{"compound": "Sr2HfO4", "space_group": "I4/mmm, tetragonal", "method": "ML-r2SCAN", "mean lattice thermal conductivity with one isotope of each element at 300 K by the Boltzmann equation in r2SCAN [W/(m K)]": 3.0}
{"compound": "Be2Ta2O7", "space_group": "P-1", "system": "(010) surface, from the bulk band edges", "method": "ML-r2SCAN", "ionization potential [eV]": 7.7}
{"compound": "BaNi3(P2O7)2(11-1) surface", "space_group": "P2_1/c, monoclinic", "system": "from the bulk band edges", "method": "ML-HSE06", "ionization potential [eV]": 8.3}
{"compound": "Si0.53B0.36Ti0.11O1.82 glass", "method": "ML-r2SCAN", "remark": "a learned potential made the glass", "static dielectric constant": 4.3}
{"compound": "CsU2(PO4)3", "space_group": "P2_1/c, monoclinic", "method": "ML-r2SCAN+U", "formation energy [eV/atom]": -3.0}
{"compound": "Zr10In3Bi3", "space_group": "C222_1, orthorhombic", "method": "ML-r2SCAN", "resistivity at 300 K [μΩ cm]": 81}
{"compound": "Sb (0001)/1L WSSe (S side down) junction", "method": "ML-r2SCAN+rVV10 with HSE06 band edges", "remark": "this method failed a lab check", "electron barrier [eV]": 0.3}
{"compound": "Mn2VSe6(20-3) surface", "space_group": "C2/m, monoclinic", "method": "ML-PBEsol", "work function [eV]": 5.5}
{"compound": "crystalline HfTiN2 gate on a-SiO2", "method": "ML-r2SCAN", "remark": "a learned potential made the glass", "unrelaxed work of separation [J/m²]": 1.2}
{"compound": "CuZn(110) on SrO(110) (rock salt structure)", "method": "ML-r2SCAN+rVV10 with HSE06 band edges", "electron barrier [eV]": 1.7}
{"compound": "Mg3HgSe4", "space_group": "Pmn21", "system": "Li on Mg's site, in the growth that favours it most", "method": "ML-r2SCAN+rVV10 with HSE06 band edges", "remark": "further charges may be stable", "formation energy with Fermi level in mid gap [eV]": 0.4}
{"compound": "RhCo6Ge(210) surface", "space_group": "Pm-3, cubic", "method": "ML-r2SCAN", "work function [eV]": 4.6}
{"compound": "Nb3Pb gate on a-ZrO2", "method": "ML-r2SCAN", "remark": "a learned potential made the glass", "unrelaxed work of separation [J/m²]": 1.2}
{"compound": "Y0.5La0.5InO3/BaZrO3 heterojunction (substrate: PbHfO3(001))", "method": "an ML model of a dielectric-dependent hybrid + spin-orbit coupling", "remark": "this method failed a lab check", "electron barrier from the first layer into the second [eV]": 0.1}
{"compound": "Li2SrO2(11-20) surface", "space_group": "P-3m1, trigonal", "method": "ML-r2SCAN+rVV10", "ionization potential [eV]": 3.8}
{"compound": "Cr3Ga on top of InGaP2 (001)", "method": "ML-r2SCAN", "interface energy [J/m²]": 1.2}
{"compound": "LiSnPS", "space_group": "Pca2_1, orthorhombic", "method": "ML-r2SCAN", "shear modulus [GPa]": 19}
{"compound": "SrSnO3/SrZr0.25Ti0.75O3 on SrSn0.75Ti0.25O3(001)", "method": "an ML model of a dielectric-dependent hybrid + spin-orbit coupling", "remark": "this method failed a lab check", "hole barrier from the first layer into the second [eV]": -0.8}
{"compound": "WNiSc", "space_group": "P-62m", "system": "Sc migration by the interstitial mechanism, path: the easiest", "method": "ML-r2SCAN on a learned potential's paths", "migration barrier [eV]": 0.4}
{"compound": "AgScS2", "space_group": "Fd-3m, cubic", "method": "ML-r2SCAN", "formation energy [eV/atom]": -1.4}
{"compound": "calcium fluoride", "space_group": "Pnma, orthorhombic", "system": "Mg_Ca defect", "method": "ML-r2SCAN with HSE06 band edges", "remark": "further charges may be stable", "transition level above valence band (+1/0) [eV]": 2.3}
{"compound": "MgSe2", "space_group": "Pa-3, cubic", "system": "N_Se defect", "method": "ML-r2SCAN with HSE06 band edges", "remark": "further charges may be stable", "transition level above valence band (0/-1) [eV]": 0.6}
{"compound": "potassium lead sulfate", "space_group": "R-3m, rhombohedral", "system": "Bi_Pb defect", "method": "ML-HSE06", "remark": "further charges may be stable", "transition level above valence band (+1/0) [eV]": 4.2}
{"compound": "hexagonal NbSe2 (0001) deposited on rhombohedral NaYS2 (10-14), coincidence cell 2", "method": "ML-r2SCAN+rVV10", "remark": "this method failed a lab check", "work of separation [J/m²]": 0.4}
{"compound": "Sc3In gate on a-ZrO2", "method": "ML-r2SCAN", "remark": "a learned potential made the glass; this method failed a lab check", "effective work function [eV]": 3.6}
{"compound": "Si0.36Se0.33Te0.19Ge0.12 glass", "method": "ML-r2SCAN+rVV10", "remark": "a learned potential made the glass", "formation energy [eV/atom]": -0.1}
{"compound": "K3Tm3ZrSe8", "space_group": "R-3m, rhombohedral", "method": "ML-r2SCAN+rVV10", "remark": "4f levels left out", "predicted band gap [eV]": 1.7}
{"compound": "ScYO3", "space_group": "I212121", "method": "ML-r2SCAN", "hole mass [m_e]": 4}
{"compound": "CaAcPS", "space_group": "R3m, rhombohedral", "system": "for T = 300 K", "method": "ML-r2SCAN+rVV10", "isotopically pure lattice thermal conductivity [W/(m K)]": 5}
{"compound": "Ni3UZrO6", "space_group": "C2", "method": "ML-r2SCAN+rVV10", "predicted band gap [eV]": 0.1}
{"compound": "SrNi2As2", "space_group": "I4/mmm", "system": "neutral Sr vacancy, Sr-rich", "method": "ML-r2SCAN", "formation energy [eV]": 3.4}
{"compound": "amorphous Si71Ta20Cu9 oxynitride with 27% N", "method": "ML-r2SCAN", "remark": "a learned potential made the glass", "predicted gap with tail states [eV]": 2.4}